Approximate values: calculated results with some random noise added.

Approximate r²SCAN puts the upper bound on the migration barrier (in all three dimensions) for Ti-vacancy-assisted migration of Ti-site Zn in Ti (#194, hcp) at about 1.3 eV.
Note that the approximate r²SCAN upper bound on the migration barrier (within the (0 1 0) plane) for Bᵢ migration in hafnium oxide HfO₂ (#29, polar orthorhombic, triply positive) is 1.35 eV.
Approximate r²SCAN predicts the upper bound on the migration barrier (in all three dimensions) for Zrᵢ migration in gallium nitride GaN (#186, wurtzite, net charge +4) (remark: In r2SCAN a form with the displaced host atom further from the guest, or the host further rearranged, lies up to 0.2 eV below the lowest compact form) to be 1.8 eV.
As for Cᵢ migration in zinc oxide ZnO (#186, wurtzite, doubly positive), the upper bound on the migration barrier (in all three dimensions) with approximate r²SCAN comes out at about 1.06 eV.
Going by approximate r²SCAN, the upper bound on the migration barrier (in all three dimensions) for Sᵢ migration in hafnium oxide HfO₂ (#29, polar orthorhombic, doubly positive) should be about 1.9 eV.
In approximate r²SCAN, the upper bound on the migration barrier (in all three dimensions) associated with Cl migration by the interstitial mechanism in BeO (P63mc, wurtzite, charge +1) is 1.87 eV.
The approximate r²SCAN number for the upper bound on the migration barrier (within the (1 0 0) plane) of Ptᵢ migration in Si₂N₂O (#36, orthorhombic, net charge 0) is about 3.02 eV.
With exchange and correlation described by approximate r²SCAN, the upper bound on the migration barrier (in all three dimensions) for Hᵢ migration in indium gallium arsenide InGaAs₂ (#115, ordered zinc-blende, singly positive) is 0.47 eV.
Approximate r²SCAN predicts the upper bound on the migration barrier (in all three dimensions) for Hf migration by the interstitial mechanism in Al2O3 (C2/m, θ-phase, charge +4) (remark: The lowest form distorts the whole of the smaller supercell, so paths through it had only the larger one's lighter search; In r2SCAN a form with the displaced host atom further from the guest, or the host further rearranged, lies up to 0.3 eV below the lowest compact form) to be 3.4 eV.
Next is Hfᵢ migration in aluminum oxide Al₂O₃ (#12, θ-phase, net charge +4) (remark: The lowest form distorts the whole of the smaller supercell, so paths through it had only the larger one's lighter search; In r2SCAN a form with the displaced host atom further from the guest, or the host further rearranged, lies up to 0.3 eV below the lowest compact form), where approximate r²SCAN puts the upper bound on the migration barrier (within the (1 0 0) plane) at about 2.80 eV.
The approximate r²SCAN value of the upper bound on the migration barrier (within the (0 0 1) plane) for Al migration by the vacancy mechanism in Ga2O3 (C2/m, β-phase, on Ga's site, paired with a vacancy of Ga, charge -3) (remark: r2SCAN's barrier changed by -0.31 eV from the smaller supercell to the larger, so it may not be converged in the cell's size) is 2.64 eV.
Note on Niᵢ migration in hafnium oxide HfO₂ (#29, polar orthorhombic, doubly positive, unpaired electrons: 2): upper bound on the migration barrier (within the (0 1 0) plane) with approximate r²SCAN is about 2.33 eV.
Estimated upper bound on the migration barrier (in all three dimensions) for Mg migration by the interstitial mechanism in ZnO (P63mc, wurtzite, charge +2) (approximate r²SCAN): about 0.80 eV.
Based on approximate r²SCAN, the upper bound on the migration barrier (in all three dimensions) for O-vacancy-assisted migration of O-site S in beryllium oxide BeO (#186, wurtzite, doubly positive) is estimated at 2.7 eV.
The predicted upper bound on the migration barrier (within the (0 1 0) plane) for Siᵢ migration in hafnium oxide HfO₂ (#29, polar orthorhombic, net charge +4), using approximate r²SCAN, is about 2.48 eV.
With approximate r²SCAN, the upper bound on the migration barrier (in all three dimensions) for Pᵢ migration in HfSiO₄ (#141, zircon-type, singly negative) is 1.46 eV.
In the case of Nᵢ migration in indium gallium zinc oxide InGaZnO₄ (#10, ordered crystalline, triply positive), the upper bound on the migration barrier (in all three dimensions) from approximate r²SCAN is about 2.07 eV.
System: Brᵢ migration in lithium tantalum oxide LiTaO₃ (#161, rhombohedral, singly positive); functional: approximate r²SCAN; upper bound on the migration barrier (in all three dimensions): 1.4 eV.
